RaV2O6 in P21/c
functional: ML-HSE06 hybrid DFT
refr. index: 2.17

RbH₃I₄ in R-3c, No. 167
functional: ML-HSE06 hybrid DFT
refr. index: 1.77

PdGeO₃ in P2, No. 3
functional: ML-r2SCANh, of the electrons alone, at long wavelengths
refr. index: 2.24

Mg₁₂ZnNi₂O₁₅ in C2/m, No. 12
functional: ML-r2SCAN+U and HSE06
refr. index: 1.80

RaSnTeO₆ in P-31c, No. 163
functional: ML-HSE06 hybrid DFT
refr. index: 1.77

Cd₂BaBSi₂As₅Se in P1, No. 1
functional: ML-HSEsol, of the electrons alone, at long wavelengths
refr. index: 3.04

V₃SbO₉ in Cc, No. 9
functional: ML-r2SCAN meta-GGA
refr. index: 2.00

HfIn₂O₆ in C2/m, No. 12
functional: ML-HSE06, on the structure from r2SCAN+U, of the electrons alone, at long wavelengths
refr. index: 1.99

K₅Ho₄Ge₄O₁₆F in I-4, No. 82
functional: ML-HSE06 hybrid DFT
refr. index: 1.76

MgAl₂TiN₄ in Pmn2₁, No. 31
functional: ML-r2SCAN, of the electrons alone, at long wavelengths
refr. index: 2.26

CdSiO₃ in Ibam, No. 72
functional: ML-r2SCAN meta-GGA
refr. index: 1.77

KHTeOF₄ in P2₁, No. 4
functional: ML-HSE06 hybrid DFT
refr. index: 1.485